Estimates, from a fitted model

# ML-estimated elastic constant C11 [GPa]; ML-estimated room-temperature thermal conductivity [W/(cm K)]
Mn0.03Mg0.97H2O2 | 158 0.137
Zn0.7Sr0.3BrF | 72 0.0100
Tb2Ce2S7 | 130 0.0123
YCr | 93 0.059
Na3Ni2Cl7 | 41.3 0.0150
BeSn2 | 101 0.351
HoNi2P2C (#139) | 275 0.136
Sr3V8Cd2O25 | 102 0.0210
TaBe2 | 373 0.377
LuMg2Ni9 (#166) | 217 0.230
Ga2Ge2O7 | 160 0.079
Ce0.7La0.3O1.9 | 331 0.064
Se0.7Ni0.3 | 136 0.0394